Estimates, from a fitted model

ML-estimated lattice constant c [ångströms]:
Cu0.92InMn0.08Te2 (I-42d) 12.93
Ge2Mn4Tb (P42/mnm) 5.01
Ag9Ce2Mn3P7 (P-6) 4.582
Cu3NaO6P (R-3c) 9.99
LaTe6Tl9 (I4/m) 11.29
CoSbTb (I4/mmm) 6.93
Ce0.9Bi0.1Co1.85As2 (I4/mmm) 10.98
CeFeSb (P4/nmm) 6.63